Approximate values from a learned model for known or invented materials:

Calculations on the Ga<sub>9</sub>Al<sub>3</sub>O<sub>17</sub> (01-12) surface in R3m with ML-DFT (r2SCAN) yield an E<sub>ad</sub> of O using r²SCAN of 1.41 eV. With ML-RPBE, we obtain for the (10-10) surface of LaCu2Al3 in P6/mmm a ΔE_O (RPBE) of -2.18 eV.